Calculated results with some random noise added

approximate HSE06 gives Ca substituting for Al directly beside Ge on the Al sublattice in α-Al2O3 a +1/0 charge-state transition energy above the VBM of 0.55 eV.
approximate HSE06 gives a complex of Si replacing an Al atom and the Al vacancy in wurtzite AlN (remark: v_Al can rearrange into a lower defect) a binding energy (attraction positive) for Si_Al(+1) + v_Al(+1) → Si_Al–v_Al(+2) of -1.11 eV.
approximate HSE06 predicts that a vacant O site as a nearest neighbour of the N_O substitutional defect in hexagonal La2O3 (remark: a level of v_O(-1) may be missing; a level of N_O–v_O may be missing) has a binding energy of the -2 complex of -0.01 eV.
approximate HSE06 gives La on Sr's site next to a vacancy of Sr in tetragonal SrTiO3 (remark: sensitive to the host's soft mode; the perfect host can distort, which the reference lacks; the host may rearrange around v_Sr(0)) a charge-neutral pair binding energy of 2.96 eV.
approximate r2SCAN gives migration of interstitial Au in WSe2 in P63/mmc (bulk 2H, charge +1) (remark: r2SCAN's barrier changed by -0.12 eV from the smaller supercell to the larger, so it may not be converged in the cell's size) an energy barrier for diffusion (excluding formation) (within the (0 0 1) plane) of 0.28 eV.
approximate HSE06 predicts that the first-neighbour pair formed by H at an interstitial site and N at a site normally held by Ge in germanium (remark: N_Ge–H_i(-1) may not be converged) has a transition level above valence band (0/-1) of 0.69 eV.
approximate r2SCAN gives As on Te moving with a neighbouring V_Te in charge state +1 in ZnTe in F-43m (zinc-blende) a rate-limiting migration barrier (in all three dimensions) of 1.96 eV.
approximate HSE06 predicts that a nitrogen vacancy beside a C_Si substitution in β-Si3N4 (remark: C_Si–v_N can rearrange into a lower defect) has a ε(+3/+1) − E_V of 0.9 eV.